compound; symmetry; system; functional; result
PtScCa; #62; -; ML-r²SCAN; D(EF) 0.83 per eV per atom
yttrium pentaborate; #156; evaluated at temperature T = 300 K; ML-r²SCAN; anharmonic phonon line width in % of frequency (heat-capacity-weighted average) 1.58
HfInZnN3; #2; -; ML-HSE06; Δn 0.134
MgThSr2F10; #88; -; ML-r²SCAN shifted to the HSE06 gap; direct absorption edge (α = 10 μm⁻¹) 9.79 eV